Estimates, from a fitted model

Columns: ML-estimated band-gap energy [eV]; ML-estimated melting point [K]; ML-estimated average volume per atom [Å³]
HCl0.01Br0.99 | 6.6, 190, 22.5
Zn0.92Mn0.08O | 3.3, 1900, 12.10
BeSiSb2 | 1.2, 1200, 24.0
Sr0.99Eu0.01Ir4In2Ge4 | 0.24, 1600, 18.92
Ba2ZnCu2(SO)2 (I4/mmm) | 2.6, 1500, 17.39
Gd6CuS2O16 | 3.2, 1800, 13.08
Ca3MgTa2S9 | 1.7, 1400, 21.4
Ba2ZnCu2Se2O2 | 2.2, 1500, 18.46